Y$_{2}$NiO$_{4}$ in I4/mmm by ML-r²SCAN+U → hole mass 0.91 m_e